Within ML-r2SCAN+rVV10, La6SbSe2S3 (C2/m) is found to have an energy of formation including the spin-orbit interaction of -2.24 eV atom⁻¹. BaSrPbS4 (No. 11) was studied in ML-r2SCAN+rVV10 and r2SCAN, where its highest polar LO phonon frequency equals 360 cm-1. Within ML-r2SCAN+rVV10, a film of CoAl(110) on N-ended Ti3AlN(001) is found to have an interface spacing of 2.05 Å. Within ML-r2SCAN meta-GGA, YAu5Al2 (Immm) is found to have an interband part of Im ε(ω) at a photon energy of 1 eV of 45.3. a Ge0.28125Si0.71875/Si heterostructure on a (001) Si0.25Ge0.75 substrate was studied in ML-HSE06 + SOC, where its predicted band gap of Si equals 0.603 eV. BaFePdTe5 (No. 1) was studied in ML-r2SCAN meta-GGA, where its mean sound velocity vm equals 1.52 km s⁻¹. Tl2Pb2Ge2O7 (No. 164) was studied in ML-r2SCAN meta-GGA, where its valence-band density-of-states effective mass equals 6.6 m₀. Within ML-r2SCAN+U, Ag2CuScO4 (No. 12) is found to have a magnetisation μ0M of 0.002 T.